crystal	symmetry	method	result
CaGe2F6	C2/c	ML-r²SCAN+SOC	r2SCAN gap with SOC 4.68 eV
MgHfCoPt	P42/mnm	ML-r²SCAN	average imaginary part of the interband relative permittivity (800–2500 nm) 24.8